Machine-learning estimates for materials that may not exist

With ML-DFT-r2SCAN, we obtain for Na2Se2 (No. 194) (300 K) an isotopically pure lattice thermal conductivity of 1.24 W/(m K). With ML-DFT-r2SCAN, we obtain for ErSi (No. 63) a shear modulus of 72 GPa. Calculations on CuPd(110) on Pb-ended PbTiO3(100) (tetragonal perovskite structure) with ML-r²SCAN+rVV10 with HSE06 band edges yield an electron barrier of 1.57 eV. Calculations on amorphous Ge21Si14Ga13Te18S34 with an ML model of a learned potential yield a density of 3.61 g/cm³. Calculations on W on Zr's site in ZrO2 (P21/c) with ML-PBE0 (remark: further charges may be stable) yield a transition level above valence band (0/-1) of 5.07 eV. Calculations on CsHoCdTe3 (No. 63) with ML-r²SCAN and r²SCAN+rVV10 yield a static dielectric constant of 11.7. Calculations on a Cl_Se center in CsTeSe3 (No. 14) with ML-DFT-HSE06 (remark: further charges may be stable) yield a transition level above valence band (+1/0) of 0.37 eV. Calculations on the Cu(001)/SnO2(101) interface with ML-r²SCAN+rVV10 with HSE06 band edges yield an electron barrier of -0.05 eV. Calculations on the (221) surface of BaAg (Pm-3m) with ML-DFT-r2SCAN yield a surface energy of 0.46 J/m2. With ML-DFT-r2SCAN, we obtain for ScZrTi (No. 87) a formation energy of 0.09 eV/atom. With ML-r²SCAN+rVV10, we obtain for Te-Si-Se glass (33 at.% Si and 17 at.% Se, balance Te) (remark: a learned potential made the glass) a density of 4.10 g/cm³. Calculations on amorphous SiO2/HfO2 with an oxide layer of 50% Li and 50% Sr with ML-DFT-r2SCAN (remark: a learned potential made the glass; this method failed a lab check; the HfO2 is largely crystalline) yield a threshold shift of -1.048 V. Calculations on LiCoP3O9 (No. 19) with ML-DFT-HSE06 yield an electronic permittivity of 2.57. Calculations on glassy W-Zr-B (35 at.% Zr and 4 at.% B, balance W) with ML-DFT-r2SCAN (remark: a learned potential made the glass) yield a formation energy of 0.27 eV/atom. Calculations on an O_S center in B8 BeS with ML-r²SCAN+rVV10 with HSE06 band edges (remark: further charges may be stable) yield a transition level above valence band (+1/0) of 0.05 eV. Calculations on 1L-GaS supported on Co(0001) with ML-r²SCAN+rVV10 yield a unrelaxed work of separation of 0.85 J/m². With ML-DFT-r2SCAN, we obtain for Mg3Ni2Si3 (No. 63) a shear modulus of 50 GPa. Calculations on Zn16TcSi15O48 (No. 1) with ML-DFT-HSE06 yield a predicted band gap of 3.19 eV. Calculations on antiperovskite K3OI(100) on top of cubic InSb(110) with ML-r²SCAN+rVV10 (remark: this method failed a lab check) yield a work of separation of 0.92 J/m². With ML-DFT-r2SCAN, we obtain for HfTi2Ga2 (No. 127) a formation energy of -0.46 eV/atom. With ML-DFT-r2SCAN, we obtain for RhYZnGeO6 (No. 7) a predicted band gap of 1.77 eV. With ML-r²SCAN+rVV10, we obtain for Li2BeO2 (No. 12) (remark: without LO-TO splitting) a highest zone-center phonon frequency of 1084 cm-1. With ML-r²SCAN with HSE06 band edges, we obtain for a Cu_i center in Nd10S19 (No. 86) (defect formation energy minimized over growth conditions) (remark: further charges may be stable) a formation energy with Fermi level in mid gap of 0.62 eV. Calculations on AlCrBiO6 (No. 44) with ML-r²SCAN+U yield a mean electron effective mass of 3.7 m_e. Calculations on a N_P center in Ca3AlP3 (No. 64) with ML-r²SCAN+rVV10 with HSE06 band edges (remark: further charges may be stable) yield a transition level above valence band (0/-1) of 1.99 eV. Calculations on Si-doped ZrO2 glass (24 cation % Si) with ML-r²SCAN with HSE06's shift (remark: a learned potential made the glass; this method failed a lab check) yield a predicted Tauc gap of 5.27 eV. With ML-r²SCAN+rVV10, we obtain for Li2AgSb (No. 63) (remark: without LO-TO splitting) a highest zone-center phonon frequency of 334 cm-1. With ML-DFT-r2SCAN, we obtain for Pb2ZrIr3O12 (No. 166) a formation energy of -1.37 eV/atom. With ML-DFT-r2SCAN, we obtain for Ca-doped MgO glass (7 cation % Ca) (remark: a learned potential made the glass) a static dielectric constant of 10.2. Calculations on the (1 1 1) face of RbVN2 (No. 227) with ML-DFT-r2SCAN yield an ionization energy of 2.72 eV. With ML-r²SCAN with HSE06's shift, we obtain for amorphous Si53Hf47 oxide (remark: a learned potential made the glass; this method failed a lab check) a predicted Tauc gap of 6.03 eV. With ML-DFT-r2SCAN, we obtain for MgIrGa4 (No. 51) a shear modulus of 50 GPa.